Estimated by a model fitted to DFT

We ran ML-HSE06 on the In_Hf-Mn_i pair in monoclinic HfO2 (remark: shallow levels aren't counted) and found that its transition level above valence band (+4/+3) is 0.9 eV.